Estimated by a model fitted to DFT

[estimated r2SCAN+rVV10] Pmmn TaNi3(100) on P63/mmc Ti(10-11): work of separation = 4.7 J/m²
[estimated r2SCAN+rVV10] hexagonal LiPd(10-10)/bct In(101) interface: work of separation = 2.6 J/m²
[estimated r2SCAN+rVV10] monoclinic Ni3Sn4(100)/cubic PrN(100) interface (remark: this method failed a lab check: work of separation): work of separation = 2.1 J/m²
[estimated r2SCAN+rVV10] trigonal Ag2F(01-11)/hexagonal Zn(0001) interface: work of separation = 1.2 J/m²